Rough figures, taken from calculations and perturbed at random

monoclinic HfO2, pair made of lithium at an interstitial site and indium replacing hafnium (Li_i–In_Hf) | approximate HSE06 hybrid DFT | E(1+/0) - E_VBM 0.41 eV